Machine-learning estimates, not calculations

Task: estimate the estimated HSE06 result for As on the N site next to a F interstitial (As_N–F_i) in alpha-GaN.
Answer: binding energy (positive if they attract) (As_N(+1) + F_i(+1) → As_N–F_i(+2)) 1.42 eV

Q: What does ML-estimated HSE06 give for Ca on Hf's site next to Na on Hf's site in monoclinic HfO2 (P21/c)?
A: The binding energy (positive if they attract) (between neutral defects) is 1.13 eV.

Task: estimate the ML-estimated r2SCAN result for Ti_i diffusion in 4H-SiC (neutral charge state).
Answer: migration barrier 2.7 eV

Task: estimate the ML-HSE06 result for Hf on the Al site next to Li on the Al site (HfAl–LiAl) in sapphire (Al2O3).
Answer: binding energy (positive if they attract) (Hf_Al(+1) + Li_Al(-1) → Hf_Al–Li_Al(0)) 0.96 eV

Task: estimate the surrogate HSE06 result for Ca on the Zr site next to a Cu interstitial (Ca_Zr–Cu_i) in monoclinic ZrO2 (P2_1/c, no. 14).
Answer: binding energy (positive if they attract) (Ca_Zr(-1) + Cu_i(+2) → Ca_Zr–Cu_i(+1)) 1.3 eV

Q: What does ML-HSE06 give for Ge on the Si site next to a Fe interstitial (Ge_Si–Fe_i) in α-quartz SiO2 (remark: shallow levels aren't counted)?
A: The transition level above valence band (+1/0) is 4.03 eV.